Estimated by a model fitted to DFT

When a complex of a copper interstitial and titanium at the hafnium position in m-hafnium dioxide is calculated with ML-estimated HSE (remark: shallow levels aren't counted), the ε(0/−1) − Ev is 4.95 eV.